{"formula": "Zr₂InN(0001)/Pt₂Si(112) interface", "xc": "ML-r2SCAN+rVV10", "remark": "this method failed a lab check", "interfacial work of separation [J/m^2]": 4.6}
{"formula": "CaF₂(111)/cubic ZnS(110) interface", "xc": "ML-r2SCAN+rVV10", "remark": "this method failed a lab check", "interfacial work of separation [J/m^2]": 0.6}
{"formula": "R-3 BaSnF6(11-20) on Cc Cu2SiS3(010), fit 2", "xc": "ML-r2SCAN+rVV10", "remark": "this method failed a lab check", "interfacial work of separation [J/m^2]": 0.5}
{"formula": "Fd-3m ScNi2(111) on Pnma SrH2(001), fit 4", "xc": "ML-r2SCAN+rVV10", "remark": "this method failed a lab check", "interfacial work of separation [J/m^2]": 1.7}
{"formula": "PtS(110)/hexagonal ZnS(101̄0) [4H polytype] interface", "xc": "ML-r2SCAN+rVV10", "remark": "this method failed a lab check", "interfacial work of separation [J/m^2]": 0.9}
{"formula": "Cu₃NbS₄(110)/V₂C(010) interface", "xc": "ML-r2SCAN+rVV10", "remark": "this method failed a lab check", "interfacial work of separation [J/m^2]": 2.6}
{"formula": "LaAsTe(001)/YCrO₃(100) interface", "xc": "ML-r2SCAN+rVV10", "remark": "this method failed a lab check", "interfacial work of separation [J/m^2]": 1.3}
{"formula": "MgAl₂Se₄(0001)/BeTe(110) interface", "xc": "ML-r2SCAN+rVV10", "remark": "this method failed a lab check", "interfacial work of separation [J/m^2]": 0.2}
{"formula": "hexagonal MoS₂(0001)/ZrMo₂(100) interface", "xc": "ML-r2SCAN+rVV10", "remark": "this method failed a lab check", "interfacial work of separation [J/m^2]": 2.1}
{"formula": "MgO₂H₂(0001)/CsICl₂(011̄2) interface", "xc": "ML-r2SCAN+rVV10", "remark": "this method failed a lab check", "interfacial work of separation [J/m^2]": 0.1}
{"formula": "ScB₂(101̄1)/AlSb(110) interface", "xc": "ML-r2SCAN+rVV10", "remark": "this method failed a lab check", "interfacial work of separation [J/m^2]": 1.6}
{"formula": "I41/a SrAu2O4(110) on P63/mcm Ti5Si3(10-10)", "xc": "ML-r2SCAN+rVV10", "remark": "this method failed a lab check", "interfacial work of separation [J/m^2]": 6.0}